Approximate values from a learned model for known or invented materials:

AgNbO3/PbHf0.75Ti0.25O3 interface on a (001) Y0.5Bi0.5Al0.5Lu0.5O3 substrate; an ML model of a dielectric-dependent hybrid+SOC (remark: this method failed a lab check); valence-band offset (AgNbO3 minus PbHf0.75Ti0.25O3) -0.09 eV
HfNiF6 (R-3); ML-r2SCAN+U; ΔE_f -3.41 eV per atom
InGa3As4 (P-43m), In–Ga exchange defect, charge: 0; ML-r²SCAN; site-exchange energy for two neighboring atoms -0.08 eV
largely disordered Pt3Sr electrode on a-Al2O3; ML-r²SCAN (remark: a learned potential made the glass; this method failed a lab check); Φ_m,eff 4.06 eV
InAs/In0.1875Al0.8125As0.4375Sb0.5625 interface on a (001) InP substrate; ML-HSE06+SOC (remark: this method failed a lab check); conduction-band offset (In0.1875Al0.8125As0.4375Sb0.5625 minus InAs) 1.14 eV
P63mc ZnO(0001)A/I4/mmm Bi2O2Se(101) heterojunction; ML-r2SCAN+rVV10 with HSE06 band edges; valence-band offset (ZnO minus Bi2O2Se) -1.02 eV
Hg2ZnTe3 (Imm2), temperature: 300; ML-r²SCAN; Tr(κ_L)/3 of the isotopically pure material at room temperature (BTE, r2SCAN functional) 0.95 W m⁻¹ K⁻¹
Ta(110) on CaMoO4(001) (scheelite structure); ML-r2SCAN+rVV10 with HSE06 band edges; n-type Schottky barrier 0.58 eV